Approximate values from a learned model for known or invented materials:

With ML-r2SCAN+rVV10 with HSE06 band edges, we obtain for cubic Mo₃Ga(111) on tetragonal AgGaS₂(110) (remark: this method failed a lab check) a Schottky barrier to the conduction band of 0.8 eV.
With ML-r2SCAN+rVV10, we obtain for amorphous 59.3SnO2-34.9HfO2-5.8In2O3 (mol%) (remark: a learned potential made the glass) a formation energy per atom of -2.4 eV per atom.
With ML-r2SCAN meta-GGA, we obtain for the (010) facet of Ni₅Pd₂ (Ibam) an E_vac − EF of 4.7 eV.
With ML-r2SCAN meta-GGA, we obtain for neutral Va_Ge in CoGe (Pnma) (Ge-rich limit) a formation energy E_f of 2.6 eV.
With ML-r2SCAN+rVV10, we obtain for the NbS₂Br₂ homobilayer (remark: this method failed a lab check) a work of separation of 0.22 J/m^2.
Calculations on AlGaN₂(101̄0) covered by LaPd₅ with ML-r2SCAN with HSE06 band edges (remark: this method failed a lab check) yield a Schottky barrier to the conduction band of 2.2 eV.
With an ML model of a learned potential, we obtain for amorphous Ge-S-Te-As (27 at.% S, 26 at.% Te and 17 at.% As, balance Ge) a mass density of 4.3 g/cc.
With ML-r2SCAN meta-GGA, we obtain for a neutral Sr vacancy in SrPtIn (Pnma) (Sr-rich) a formation energy E_f of 2.8 eV.